Estimated by a model fitted to DFT

I4/mcm Mo5Ge3(100) on Fm-3m SrO(100); ML-r2SCAN+rVV10 (remark: this method failed a lab check: work of separation); W_sep: 1.69 J/m2
CsCl(110) (Pm-3m)/Nd₂S₃(101) (Pnma) stack; ML-r2SCAN+rVV10; W_sep: 0.52 J/m2
RbSmO₂(0001) (R-3m)/ZnO(10-10) (P6₃mc) stack; ML-r2SCAN+rVV10; W_sep: 0.48 J/m2
P63/mmc Lu(10-11) on P6/mmm TiB2(0001); ML-r2SCAN+rVV10; W_sep: 5.16 J/m2
Pm-3m HfIr3(111) on Pm-3m VTc(111); ML-r2SCAN+rVV10; W_sep: 4.89 J/m2
YSi₂(10-11) (P6/mmm)/SiO₂(10-10) (P3₂21) stack; ML-r2SCAN+rVV10 (remark: this method failed a lab check: work of separation); W_sep: 2.25 J/m2
GeSe(100) (Pnma)/SnO(001) (P4/nmm) stack; ML-r2SCAN+rVV10; W_sep: 0.35 J/m2
CoPt(001) (P4/mmm)/Pd₇Se₂(10-1) (P2₁/c) stack; ML-r2SCAN+rVV10; W_sep: 3.62 J/m2
P-1 In4Sn3O12(001) on P-3m1 BaMg2Sb2(0001); ML-r2SCAN+rVV10; W_sep: 2 J/m2
Li(110) on Sn-ended Zr2SnC(0001) (211 MAX structure); ML-r2SCAN+rVV10 (remark: this method has passed no lab check, and failed one on pairs that react); W_sep: 2.29 J/m2
Ac₂O₃(01-11) (P-3m1)/TmOI(001) (P4/nmm) stack; ML-r2SCAN+rVV10; W_sep: 0.78 J/m2
Gd₂BiO₂(001) (I4/mmm)/Mo₂N(001) (I4₁/amd) stack; ML-r2SCAN+rVV10; W_sep: 2.67 J/m2
Ta₂N(11-2-1) (P-31m)/MoC(10-10) (P-6m2) stack; ML-r2SCAN+rVV10; W_sep: 5.52 J/m2
CoGa(110) (Pm-3m)/BaSnO₃(100) (Pm-3m) stack; ML-r2SCAN+rVV10 (remark: this method failed a lab check: work of separation); W_sep: 1.81 J/m2
Ti₂AlN(0001) (P6₃/mmc)/TaP(101) (I4₁md) stack; ML-r2SCAN+rVV10; W_sep: 4.55 J/m2
PtS₂(0001) (P-3m1)/GaN(10-10) (P6₃mc) stack; ML-r2SCAN+rVV10; W_sep: 0.48 J/m2
Nb(110) (Im-3m)/CdP₂(100) (Pna2₁) stack; ML-r2SCAN+rVV10 (remark: this method failed a lab check: work of separation); W_sep: 2.34 J/m2
Hf₂Si(211) (I4/mcm)/MoS₂(0001) (R3m) stack; ML-r2SCAN+rVV10 (remark: this method failed a lab check: work of separation); W_sep: 1.17 J/m2
Pm-3n Nb3Au(100) on Fm-3m Rb2TeCl6(100); ML-r2SCAN+rVV10 (remark: this method failed a lab check: work of separation); W_sep: 1.61 J/m2
TiSi(110) (Pnma)/SiO₂(100) (I-42d) stack; ML-r2SCAN+rVV10 (remark: this method failed a lab check: work of separation); W_sep: 2.53 J/m2
NiSb₂(101) (Pnnm)/LaOBr(001) (P4/nmm) stack; ML-r2SCAN+rVV10 (remark: this method failed a lab check: work of separation); W_sep: 0.23 J/m2
Mo₂N(101) (I4₁/amd)/TaN(11-20) (P-6m2) stack; ML-r2SCAN+rVV10; W_sep: 4.53 J/m2
LuS(100) (Fm-3m)/Ru(10-11) (P6₃/mmc) stack; ML-r2SCAN+rVV10; W_sep: 2.85 J/m2
Fd-3m MgCu2(100) on P63/mmc V2AlC(0001); ML-r2SCAN+rVV10; W_sep: 3.67 J/m2